Estimates from a network trained on simulations for known or invented materials (not calculations):

* cerium (001)/lithium metasilicate (100) (lithium metasilicate type) interface: ML-r2SCAN+rVV10 (remark: this method failed a lab check) ideal work of separation 0.68 J/m²
* scandium trialuminide (111)/calcium carbonate (10−14) (calcite type) interface: ML-r2SCAN+rVV10 (remark: this method failed a lab check) ideal work of separation 0.60 J/m²
* ruthenium (0001)/B-ended hafnium diboride (0001) (aluminium diboride type) interface: ML-r2SCAN+rVV10 (remark: this method failed a lab check) ideal work of separation 5.50 J/m²
* cobalt (0001)/Ta-ended ditantalum nitride (10−11) (ε-Fe2N type) interface: ML-r2SCAN+rVV10 (remark: this method failed a lab check) ideal work of separation 4.69 J/m²
* iridium (111)/YLF (112) (scheelite type) interface: ML-r2SCAN+rVV10 (remark: this method failed a lab check) ideal work of separation 0.53 J/m²
* Pt(111) on TaSi2(10−11) (C40 structure): ML-r2SCAN+rVV10 (remark: this method failed a lab check) ideal work of separation 4.56 J/m²
* Cu3Au (111)/Al-ended lithium aluminate (101) (γ-LiAlO2 type) interface: ML-r2SCAN+rVV10 (remark: this method failed a lab check) ideal work of separation 1.23 J/m²
* Pb(111) on YAlO3(010) (orthorhombic perovskite structure): ML-r2SCAN+rVV10 (remark: this method failed a lab check) ideal work of separation 1.20 J/m²